crystal	symmetry	theory	imaginary part of the interband dielectric function at 3 eV
AuPdPt2	#65	ML-DFT-r2SCAN	10.1
Ge2MnRuZr	#119	ML-DFT-r2SCAN	13.8
NiPd2O4	Fd-3m	ML-r²SCAN+U	8.0
Al4Zn3In3Rh2	Fmmm	ML-DFT-r2SCAN	17.4
NiPd6Sb	P4/nmm	ML-DFT-r2SCAN	12.0
Er3Si2Ta	#42	ML-DFT-r2SCAN	13.3
Zr18ScInSn4Pt2	P-1	ML-DFT-r2SCAN	13.8
Ge2MnTi2Y2	#139	ML-DFT-r2SCAN	13.0